Estimates, from a fitted model

# ML-estimated unit-cell parameter a [ångströms]; ML-estimated T_m [K]; ML-estimated energy of formation [eV/atom]
CeAgAu (P-62m) | 5.60, 1343, -0.54
ErFe6Si6 (P6/mmm) | 5.46, 1664, -0.46
Fe2.565Mn0.285O4 (Fd-3m) | 8.4, 1695, -1.73
Na2Pd (P6/mmm) | 5.30, 783, -0.14
CoWN2 (P63/mmc) | 2.76, 1919, -0.29
Sc0.9V0.1N0.86O0.13 (Fm-3m) | 5.71, 2486, -2.21
Sr4BaCo2N4 (P4/ncc) | 9.6, 1334, -0.69
Ge3Ga7 (Im-3m) | 9.7, 449, -0.02
Er2Be17 (R-3m) | 7.9, 2006, -0.21
Cs4Nb6Se5 (P31m) | 8.0, 1429, -0.84
Rb2NaPdF6 (Fm-3m) | 8.6, 1037, -2.51
NaZnVF6 (P4_2/mnm) | 5.58, 1098, -3.00
LuPdSn (F-43m) | 7.2, 1681, -0.93
Ga2Sm2Al4Fe (I4/mmm) | 5.60, 1437, -0.51
CdAgAs (F-43m) | 7.3, 977, -0.07
PrFe0.72Ru0.28AsO (P4/nmm) | 4.01, 1773, -1.93